Source of all values: a machine-learned model estimating the named method's output, not calculations or measurements. Some random noise has been added.

The surrogate r2SCAN data give the segregation energy (energy change on moving the dopant from inside the semiconductor to its most stable interface site) for interstitial N at the boundary between Si(111) and a film of Os (remark: an idealized interface) as -2.1 eV.
Surrogate r2SCAN | an interstitial Al atom at the Ge(001) face beneath a layer of ScRu (relaxed from COD 1523180) (remark: an idealized interface) | solute segregation energy (energy with the dopant at its preferred interface site less that with it in the semiconductor) | -2.69 eV
System: a vacancy decorated with four In on adjacent substitutional sites in Ge (Fd-3m) after capturing Cr at an interstitial site; functional: surrogate HSE06; attachment energy (one extra neutral interstitial joining a neutral cluster, positive if bound): 1.83 eV.
Applied to the Ca-on-Ga substitution and one C atom in place of a host N atom on neighbouring sites in wurtzite GaN, surrogate HSE06 gives the defect binding energy (pair and separate parts all uncharged, positive means bound) as 0.54 eV.
If surrogate r2SCAN is used for Cu(111) on RuO2(100) (rutile structure) with N at a dose of 1.2e15 cm^-2 between them (remark: not checked against measurements), the resulting work of separation (relaxed separated slabs minus the joined interface, per unit area, with the impurity on its preferred side) is 0.1 J/m2.
Entry for interstitial Al at the Si(001) face beneath a layer of BaGe (remark: an idealized interface): surrogate r2SCAN segregation energy (dopant energy at the best interface site minus that inside the semiconductor) = about -2.2 eV.
For reference, the surrogate r2SCAN interfacial segregation energy (energy at the preferred interface site, taking the semiconductor interior as zero) for a single Co interstitial at the interface that SiGe(001) forms with Y3Si5 (remark: an idealized interface) is -1.3 eV.
The surrogate r2SCAN interface segregation energy (lowest-energy interface site minus semiconductor bulk site) for a single Hf interstitial sitting between the amorphous La0.6Al0.4O1.5 film and the Ge(001) surface (remark: an idealized interface; a learned potential made the glass) is -6.1 eV.
We report the surrogate HSE06 pairing energy (isolated neutral defects minus neutral pair, positive if bound) for the nearest-neighbour configuration of an empty Ge lattice site and vanadium substituting for Ge in SiGe as 2.4 eV.
[surrogate HSE06] The association energy (energy released on pairing, with all species neutral) for the first-neighbour pair formed by the Br-on-Si substitution and Br at a site normally held by Si in silicon is 2.93 eV.
We report the surrogate r2SCAN+rVV10 interfacial work of separation for the Al3Sc(111)/TiSi2(010) (C49 structure) stack with 9.7 atoms/nm² of H between the layers (remark: this method has passed no lab check, and failed one on pairs that react) as about 1.6 J/m².
Entry for Ni at an interstitial site and interstitial O side by side in germanium: surrogate HSE06 binding energy (drop in energy from two distant neutral defects to one neutral pair) = about 0.63 eV.
Turning to the Ir(111)/BaO-ended BaSnO3(001) (cubic perovskite structure) junction incorporating 6.9 S atoms per square nanometre (remark: not checked against measurements), the surrogate r2SCAN work of adhesion (energy per area to part the interface into relaxed surfaces, leaving the impurity where the energy is lower) amounts to about 0.23 J/m2.
Within the surrogate r2SCAN approximation, the segregation energy (negative when the best interface site is more stable than a site inside the semiconductor) for the Cl interstitial at the interface that Ge(110) forms with Mo3Si (remark: an idealized interface) takes the value about -3.1 eV.
The surrogate r2SCAN prediction for the dopant segregation energy (positive if the dopant prefers the semiconductor interior to every interface site) of an extra S atom between lattice sites at the Sr5Ge3 (relaxed from COD 8101451)/Ge(110) interface (remark: an idealized interface) is about -4.0 eV.
Question: For the nearest-neighbour pair of the Pd_i defect and substitutional Cl on the O site in CeO2, what is the pair stabilization energy (energy saved by combining two neutral defects into a neutral complex) in surrogate HSE06? Answer: 0.12 eV.
The surrogate HSE06 prediction for the pair stabilization energy (energy saved by combining two neutral defects into a neutral complex) of the first-neighbour pair formed by the Zn vacancy and the Sc-on-Zn substitution in zinc-blende ZnSe is about 2.5 eV.
